Estimates, from a fitted model

Columns: ML-estimated band gap [eV]; ML-estimated Young modulus [GPa]
Ba6Ga2SnTe11: 0.91, 35.9
K$_{2}$Au$_{2}$P$_{2}$Te$_{6}$: 1.11, 23.5
Mn0.52Zn0.48SiN2: 3.77, 252
SrPdSe0.01Te0.99S6: 1.34, 42.2
SmMg0.15Co0.85O2.982: 1.38, 220
NaTi0.34W1.66O6: 3.33, 98
SnRu$_{3}$S$_{6}$: 0.72, 142
KNdP2S7 (C2): 2.98, 33.2
Sr3As0.66B1.34O2.76: 2.63, 90
NaHf2Se6: 1.07, 46.7
BaLa$_{0.5}$Nd$_{1.5}$Se$_{4}$: 2.06, 69
Te$_{4}$O$_{3}$: 1.74, 46.2
La0.25Tm0.75VO4: 3.50, 126
Ba$_{3}$B$_{1.85}$Sb$_{0.15}$S$_{6}$: 2.97, 43.0
Ca0.09Sr2.91Sb1.06N0.97O0.05: 1.19, 91
SbSeI$_{0.4}$Cl$_{0.6}$: 1.78, 27.9